Surrogate-model predictions

[estimated HSE06] monoclinic ZrO2 [P21/c], Mn on Zr's site next to interstitial Mn (remark: shallow levels aren't counted): transition level ε(2-/3-) measured from the VBM = 4.97 eV
[estimated HSE06] monoclinic HfO2 [#14], migration of the iron interstitial, q=0: migration barrier = 2.34 eV
[estimated HSE06] 4H-SiC, F_{C}–F_{C} center (remark: shallow levels aren't counted): transition level ε(0/-) measured from the VBM = 3.11 eV